Estimates for ideal, clean interfaces

Compound  Method  Remark  Work of separation [J/m²]
monoclinic tungsten trioxide-structured WO<sub>3</sub>(001)–Na(110) interface  estimated r²SCAN+rVV10  this method failed a lab check: a work of adhesion's change between two substrates  1.83
orthorhombic HfTe<sub>5</sub>(010)/TiSi<sub>2</sub>(021) (Cmcm) stack  estimated r²SCAN+rVV10  -  0.6
P63/mcm Zr5Si3(10-10) on Pm-3m ZrRh3(110)  estimated r²SCAN+rVV10  -  5.35
cubic TmMg(110)/hexagonal Hf<sub>2</sub>S(10-10) stack  estimated r²SCAN+rVV10  -  2.08